formula, symmetry, theory, estimated band gap [eV]
LiAl3Si2F18, #20, ML-r2SCAN meta-GGA, 7.71
SrMn2FeSb4, #123, ML-r²SCAN+rVV10, 0.00
Sr2LaSi9, P1, ML-r2SCAN meta-GGA, 0.00
Sr2CuMg3, #69, ML-r2SCAN meta-GGA, 0.00
CsTlCaSi4O10, #2, ML-r2SCAN meta-GGA, 4.59
BaLa2Ni, #166, ML-r2SCAN meta-GGA, 0.00
Pt2CuSn, #123, ML-r2SCAN meta-GGA, 0.00
LiCoBr2Cl, #2, ML-r²SCAN+U, 2.88
La4Zn3In3Ga2Ru4, #160, ML-r2SCAN meta-GGA, 0.00
SnTeO3, #55, ML-r²SCAN+rVV10, 2.45
ordered Hf0.25Zr0.75TeSe0.75S0.25, #166, ML-r²SCAN+D4, 0.00
ordered Ba0.5Ca0.5SbMoO6, #149, ML-r²SCAN+U, 1.77
Rb6CaGaF9, #225, ML-r2SCAN meta-GGA, 4.79
Ca3Y3ScSe8, #166, ML-r²SCAN+rVV10, 0.00
Lu6Ta3Mn23Cu, #2, ML-r2SCAN meta-GGA, 0.00
V3NbRu2, #123, ML-r2SCAN meta-GGA, 0.00
ScMoZn2, #63, ML-r2SCAN meta-GGA, 0.00
BaYHO2, P3221, ML-r2SCAN meta-GGA, 4.12
La6IrTe2, P-62m, ML-r²SCAN+rVV10, 0.00
La2YMg2Ni2, #115, ML-r2SCAN meta-GGA, 0.00
Mn8Cr4Ag3S24, #8, ML-r2SCAN meta-GGA, 0.00
Ca2ZnIn, P4/mmm, ML-r2SCAN meta-GGA, 0.00
Ti6P2N, #12, ML-r2SCAN meta-GGA, 0.00
Si5Ge10Te2S27O, #7, ML-r²SCAN+rVV10, 1.72